Surrogate-model predictions

rhombohedral LaAlO3, +3 state of the interstitial Mo atom
functional: surrogate r2SCAN
long-range migration barrier: 2.06 eV

CoSi2 (Fm-3m), vacancy-assisted Al on Si sites (with V_Si), fluorite-type
functional: estimated r2SCAN
migration energy: 2.02 eV

BeO (P63mc), N interstitial carrying total charge +1, wurtzite
functional: ML-estimated r2SCAN
rate-limiting migration barrier: 2.27 eV

Al2O3 (R-3c), Bi in interstitial configuration in the +1 charge state, corundum
functional: estimated r2SCAN
energy barrier for diffusion (excluding formation): 1.8 eV

YOF, substitutional Ca on the Y sublattice diffusing with a Y vacancy in the -4 charge state, rhombohedral
functional: ML-estimated r2SCAN
rate-limiting migration barrier: 2.81 eV

AlN, interstitial As atom in charge state +1, wurtzite
functional: ML-predicted r2SCAN
hopping barrier for long-range diffusion: 1.1 eV

ZnTe, mobile interstitial Hf in the +3 charge state, zinc-blende
functional: estimated r2SCAN
rate-limiting migration barrier: 1.63 eV

zinc-blende BAs, vacancy-assisted Zr on B sites (with V_B) in charge state +1
functional: ML-estimated r2SCAN
migration barrier: 4.01 eV

diamond, interstitially diffusing Ru, q = +2
functional: ML-r2SCAN
migration enthalpy: 3.61 eV

CdTe (F-43m), Pt migration by the interstitial mechanism, zinc-blende, charge 0
functional: surrogate HSE06
kinetic barrier to long-range diffusion: 0.66 eV

litharge-type SnO, +3 state of Mo(i)
functional: ML-predicted r2SCAN
long-range migration barrier: 1.16 eV

SiC (F-43m), Mo_i^+2, 3C
functional: ML-r2SCAN
long-range migration barrier: 2.41 eV

monoclinic ZrO2, B atom at an interstitial site [-1]
functional: surrogate r2SCAN
migration barrier: 1.67 eV

bixbyite Sc2O3, Sr in interstitial configuration, q = +2
functional: estimated r2SCAN
migration barrier: 2.04 eV

GaN (P63mc), tellurium migration by the vacancy mechanism, wurtzite, on N's site, paired with a vacancy of N, charge +4
functional: ML-estimated HSE06
migration barrier: 3.43 eV

ZnSe (F-43m), -1 state of F(Se) diffusing via V(Se), zinc-blende
functional: ML-r2SCAN
migration barrier: 2.35 eV

fcc Rh, Rh-site Se with an adjacent Rh vacancy
functional: estimated r2SCAN
migration barrier: 1.48 eV

Ga2O3, Mn_Ga bound to a nearest-neighbour Ga vacancy in charge state -3, β-phase
functional: surrogate HSE06
diffusion barrier: 2.12 eV

Si2N2O (Cmc21), Ru_i(+2), orthorhombic
functional: ML-estimated r2SCAN
energy barrier for diffusion (excluding formation): 0.82 eV

HfO2 (Pca21), P migration by the vacancy mechanism, polar orthorhombic, on O's site, paired with a vacancy of O, charge 0
functional: ML-HSE06
migration barrier: 2.3 eV

quartz-type GeO2, interstitial I atom [+3]
functional: ML-HSE06
long-range migration barrier: 1.02 eV

Y2O3 (Ia-3), Mn on Y moving with a neighbouring V_Y in the +1 charge state, bixbyite
functional: surrogate HSE06
migration enthalpy: 3.03 eV

tetragonal SrTiO3, +3 state of interstitial P atoms
functional: ML-r2SCAN
migration enthalpy: 1.19 eV

Y3Al5O12 (Ia-3d), Fe on interstitial sites [+1], garnet
functional: ML-predicted HSE06
rate-limiting migration barrier: 0.49 eV